Wherever a method is named below, the value is a machine-learned estimate of what it would give, not a calculation or measurement. Some random noise has been added.

According to ML-estimated r2SCAN, the minimum segregation energy (interface minus semiconductor interior, at the most favourable site) for the Ni interstitial at the plane of contact between Zr5Si3 and Si(111) (remark: an idealized interface) equals about -1.86 eV.
The ML-estimated r2SCAN interfacial dopant segregation energy for C at an interstitial site at an interface site in the amorphous Zr0.6Tm0.4O1.54N0.17/Si(001) stack (remark: an idealized interface; a learned potential made the glass) is about -3.2 eV.
As for the 1NN complex of substitutional Sn on the Si site with substitutional vanadium in silicon, the neutral-pair binding energy (positive when the pair is more stable than its separate neutral parts) with ML-estimated HSE06 comes out at 0.5 eV.
Next is the Sn-on-Si substitution at the Ti2Pd (relaxed from COD 1522585)/Si(110) interface (remark: an idealized interface), where ML-estimated r2SCAN puts the segregation energy (dopant energy at the best interface site minus that inside the semiconductor) at -1.0 eV.
Going by ML-estimated HSE06, the pair binding energy for substitutional Sc in the first coordination shell of the Y_Si substitutional defect in Si (Fd-3m) (remark: all defects neutral) should be 2.53 eV.
